| formula | functional | remark | density [g/cm³] |
|---|---|---|---|
| a-Fe62Li15Ta17W6 | ML-r2SCAN | a learned potential made the glass | 9.6 |
| a-B19Fe56W25 | ML-r2SCAN | a learned potential made the glass | 11.3 |